Machine-learning estimates, not calculations

We ran estimated DFT-HSE06 on Lu substituting for Hf complexed with an O self-interstitial (Lu_Hf–O_i) in polar orthorhombic HfO2 (Pca2_1, No. 29) (remark: shallow levels aren't counted) and found that its transition level ε(+2/+1) measured from the VBM is 0.52 eV. We ran surrogate DFT-HSE06 on a Ga antisite on the As site complexed with La substituting for Ga (Ga_As–La_Ga) in zinc blende GaAs (F-43m, No. 216) (remark: shallow levels aren't counted) and found that its transition level ε(-1/-2) measured from the VBM is 0.91 eV. When a substitutional Si impurity complexed with a Co interstitial defect (Si_C–Co_i) in C (Fd-3m, No. 227) is calculated with estimated DFT-HSE06 (remark: shallow levels aren't counted), the transition level ε(0/-1) measured from the VBM is 4.42 eV. When Zn substituting for Cu complexed with Zr substituting for Cu (Zn_Cu–Zr_Cu) in copper oxide (Cu2O) (Pn-3m, No. 224) is calculated with surrogate DFT-HSE06 (remark: shallow levels aren't counted), the transition level ε(+1/0) measured from the VBM is 1.35 eV. We ran surrogate DFT-HSE06 on Cu on Ga's site next to N on O's site in beta-Ga2O3 (C2/m) (remark: shallow levels aren't counted) and found that its transition level ε(-2/-3) measured from the VBM is 3.75 eV. When C on O's site next to interstitial K in alpha-Al2O3 (R-3c) is calculated with ML-predicted DFT-HSE06 (remark: shallow levels aren't counted), the transition level ε(0/-1) measured from the VBM is 4.68 eV. We ran ML-predicted DFT-HSE06 on N substituting for O complexed with a F interstitial defect (N_O–F_i) in wurtzite ZnO (P6_3mc, No. 186) (remark: shallow levels aren't counted) and found that its transition level ε(-1/-2) measured from the VBM is 2.26 eV. When As substituting for N complexed with Ga substituting for N (As_N–Ga_N) in hexagonal BN is calculated with surrogate DFT-HSE06 (remark: shallow levels aren't counted), the transition level ε(-1/-2) measured from the VBM is 4.77 eV. When Ga substituting for In complexed with Ga substituting for P (Ga_In–Ga_P) in zinc blende InP (F-43m, No. 216) is calculated with ML-estimated DFT-HSE06 (remark: shallow levels aren't counted), the transition level ε(0/-1) measured from the VBM is 0.9 eV. We ran surrogate DFT-HSE06 on Cl substituting for Se complexed with Nb substituting for Zn (Cl_Se–Nb_Zn) in sphalerite ZnSe (remark: shallow levels aren't counted) and found that its transition level ε(+2/+1) measured from the VBM is 1.36 eV. We ran ML-predicted DFT-HSE06 on Ca on Zn's site next to W on Ga's site in InGaZnO4 (P2/m) (an ordered alloy) (remark: shallow levels aren't counted) and found that its transition level ε(+3/+2) measured from the VBM is 2.03 eV. When P substituting for Si complexed with a C interstitial defect (P_Si–C_i) in alpha-quartz SiO2 is calculated with ML-estimated DFT-HSE06 (remark: shallow levels aren't counted), the transition level ε(+2/+1) measured from the VBM is 1.87 eV. We ran ML-DFT-HSE06 on Sn substituting for Mg complexed with a Mg monovacancy (Sn_Mg–V_Mg) in rock salt MgO (remark: shallow levels aren't counted) and found that its transition level ε(0/-2) measured from the VBM is 5.35 eV. When Nb on Si's site next to interstitial F in zinc-blende SiGe (F-43m) (an ordered alloy) is calculated with ML-predicted DFT-HSE06 (remark: shallow levels aren't counted), the transition level ε(+2/0) measured from the VBM is 0.11 eV. We ran estimated DFT-HSE06 on Cu substituting for Ga complexed with O substituting for N (Cu_Ga–O_N) in wurtzite GaN (remark: shallow levels aren't counted) and found that its transition level ε(+1/0) measured from the VBM is 0.07 eV. We ran ML-estimated DFT-HSE06 on Ti substituting for C complexed with a K interstitial defect (Ti_C–K_i) in 4H-SiC (remark: shallow levels aren't counted) and found that its transition level ε(+2/+1) measured from the VBM is 0.49 eV. When Sn substituting for Zr complexed with W substituting for Zr (Sn_Zr–W_Zr) in monoclinic ZrO2 (P2_1/c, No. 14) is calculated with surrogate DFT-HSE06 (remark: shallow levels aren't counted), the transition level ε(+2/+1) measured from the VBM is 3.03 eV. We ran ML-DFT-HSE06 on Ge substituting for Zr complexed with a Zr antisite on the O site (Ge_Zr–Zr_O) in hafnium zirconium oxide (HfZrO4) (Pc, No. 7) (ordered alloy phase) (remark: shallow levels aren't counted) and found that its transition level ε(+6/+4) measured from the VBM is 2.04 eV. When Mn substituting for Al complexed with Na substituting for Al (Mn_Al–Na_Al) in wurtzite AlN is calculated with ML-estimated DFT-HSE06 (remark: shallow levels aren't counted), the transition level ε(+2/+1) measured from the VBM is 0.23 eV. When Sn on O's site next to interstitial Fe in α-SnO (P4/nmm) is calculated with surrogate DFT-HSE06 (remark: shallow levels aren't counted), the transition level ε(+2/+1) measured from the VBM is 0.53 eV. When B substituting for La complexed with I substituting for O (B_La–I_O) in A-La2O3 is calculated with ML-DFT-HSE06 (remark: shallow levels aren't counted), the transition level ε(+5/+3) measured from the VBM is 0.67 eV. When Ga on N's site next to Ge on Si's site in beta-Si3N4 (P63/m) is calculated with estimated DFT-HSE06 (remark: shallow levels aren't counted), the transition level ε(+3/+2) measured from the VBM is 0.13 eV. We ran ML-estimated DFT-HSE06 on B substituting for Ca complexed with Si substituting for Ca (B_Ca–Si_Ca) in calcium fluoride (CaF2) (Fm-3m, No. 225) (remark: shallow levels aren't counted) and found that its transition level ε(+4/+3) measured from the VBM is 0.14 eV. When Li substituting for Sn complexed with Sc substituting for Sn (Li_Sn–Sc_Sn) in rutile SnO2 (P4_2/mnm, No. 136) is calculated with ML-estimated DFT-HSE06 (remark: shallow levels aren't counted), the transition level ε(+1/0) measured from the VBM is 0.56 eV. We ran ML-estimated DFT-HSE06 on C on O's site next to N on O's site in rutile TiO2 (P42/mnm) (remark: shallow levels aren't counted) and found that its transition level ε(-1/-3) measured from the VBM is 2.98 eV. We ran ML-DFT-HSE06 on As on O's site next to a vacancy of Be in wurtzite BeO (P63mc) (remark: shallow levels aren't counted) and found that its transition level ε(+1/0) measured from the VBM is 2.93 eV. We ran surrogate DFT-HSE06 on La substituting for W complexed with Ni substituting for W (La_W–Ni_W) in 2H-WS2 (P6_3/mmc, No. 194) (remark: shallow levels aren't counted) and found that its transition level ε(-1/-2) measured from the VBM is 0.86 eV. When Ti substituting for Al complexed with a Be interstitial defect (Ti_Al–Be_i) in zinc blende AlAs is calculated with ML-estimated DFT-HSE06 (remark: shallow levels aren't counted), the transition level ε(+1/0) measured from the VBM is 1.36 eV. We ran surrogate DFT-HSE06 on Nb substituting for Zr complexed with a C interstitial defect (Nb_Zr–C_i) in O4 Si1 Zr1 (I4_1/amd, No. 141) (remark: shallow levels aren't counted) and found that its transition level ε(+2/+1) measured from the VBM is 2.7 eV. We ran ML-DFT-HSE06 on S substituting for P complexed with Sb substituting for Ga (S_P–Sb_Ga) in 3C-GaP (remark: shallow levels aren't counted) and found that its transition level ε(+1/-1) measured from the VBM is 2.17 eV.